AuZnPS$_4$ in Pna2$_1$ by ML-r2SCAN meta-GGA → mean longitudinal polar phonon 27 meV
Be$_2$Y$_2$Si$_2$O in I4/mmm by ML-r2SCAN meta-GGA → elastic constant (C66) 108 GPa
Ca2CuO6Te in #151 by ML-HSE06 hybrid DFT → lead of parallel spins over the best other order -1 meV per magnetic atom
Sr$_4$Zn$_2$Mg in R$\bar{3}$m by ML-r2SCAN meta-GGA → density 3.3 g/cm³